| Compound | Symmetry | Theory | Remark | Result |
|---|---|---|---|---|
| Ti2NbB6 | C2/m | ML-r2SCAN, quasi-harmonic to first order | - | r²SCAN orientation-averaged coefficient of linear thermal expansion at 300 K 5 ppm/K |
| Td-WTe2 contact to ML phosphorene | - | ML-r2SCAN+rVV10 with HSE06 band edges | this method failed a lab check | n-type Schottky barrier 0.9 eV |
| largely disordered AlBa–amorphous ZrO2 interface | - | ML-r2SCAN | a learned potential made the glass | W_sep (unrelaxed) 2.6 J m⁻² |
| Al0.77Ba0.15B0.08OxNy glass (N/(N+O) = 0.56) | - | ML-r2SCAN+rVV10 | a learned potential made the glass | ΔEf -2.1 eV per atom |